Rough figures, taken from calculations and perturbed at random

When Nb substituting for Hf next to an extra, interstitial F atom in monoclinic HfO2 (space group P21/c) is calculated with approximate HSE06 (remark: Nb_Hf–F_i can rearrange into a lower defect; F_i can rearrange into a lower defect), the binding energy of the -2 complex is -0.39 eV.